rhombohedral Zn2Gd2Cl (space group R-3m, No. 166) was studied in ML-DFT (r2SCAN), where its spin polarization ratio at the Fermi energy (absolute value) equals 2.2 %.
rhombohedral Ni3Ga3CrMnO12 (space group R3m, No. 160) was studied in ML-r2SCAN+U, where its spin polarization ratio at the Fermi energy (absolute value) equals 100.0 %.